| crystal | symmetry | method | remark | result |
|---|---|---|---|---|
| Nd3Ac4Te8 | #139 | ML-r2SCAN+rVV10 | 4f levels left out | estimated band gap 0.00 eV |
| Al0.875Ga0.125Sb/In0.6875Ga0.3125As0.625Sb0.375 on InAs(001) | - | ML-HSE06 with spin–orbit coupling | this method failed a lab check | conduction band offset (In0.6875Ga0.3125As0.625Sb0.375 relative to Al0.875Ga0.125Sb) -1.14 eV |